Machine-learning estimates for known or invented materials

monoclinic BiMg6O9Y (No. 11) / ML-r²SCAN+U (remark: without LO-TO splitting) / maximum zone-center phonon frequency (no LO-TO splitting) 642 cm-1
monoclinic La2O12P3Sc (No. 11) / ML-r2SCAN meta-GGA (remark: without LO-TO splitting) / maximum zone-center phonon frequency (no LO-TO splitting) 1148 cm-1
tetragonal Ge5Ir5Ta4 (No. 82) / ML-r2SCAN meta-GGA (remark: without LO-TO splitting) / maximum zone-center phonon frequency (no LO-TO splitting) 254 cm-1
tetragonal GeO6Sr2Zr (No. 107) / ML-r²SCANh (remark: without LO-TO splitting) / maximum zone-center phonon frequency (no LO-TO splitting) 824 cm-1
tetragonal Br2Cs4S (No. 141) / ML-r²SCAN+rVV10 (remark: without LO-TO splitting) / maximum zone-center phonon frequency (no LO-TO splitting) 175 cm-1
triclinic CFO4V (No. 2) / ML-r²SCAN+U (remark: without LO-TO splitting) / maximum zone-center phonon frequency (no LO-TO splitting) 1516 cm-1
tetragonal LiO6Sr2Tc (No. 87) / ML-r²SCANh (remark: without LO-TO splitting) / maximum zone-center phonon frequency (no LO-TO splitting) 816 cm-1
GdYH2O2 (P4/nmm) / ML-r2SCAN meta-GGA (remark: without LO-TO splitting) / maximum zone-center phonon frequency (no LO-TO splitting) 1195 cm-1
cubic BiI3Sr3 (No. 221) / ML-r²SCAN+rVV10 (remark: without LO-TO splitting) / maximum zone-center phonon frequency (no LO-TO splitting) 134 cm-1
Nd2TiO5 (Pnma) / ML-r2SCAN meta-GGA (remark: without LO-TO splitting) / maximum zone-center phonon frequency (no LO-TO splitting) 848 cm-1
Ba(N3)2 (Fddd) / ML-r2SCAN meta-GGA (remark: without LO-TO splitting) / maximum zone-center phonon frequency (no LO-TO splitting) 2178 cm-1
monoclinic FeMnO4Y (No. 12) / ML-r2SCAN meta-GGA (remark: without LO-TO splitting) / maximum zone-center phonon frequency (no LO-TO splitting) 663 cm-1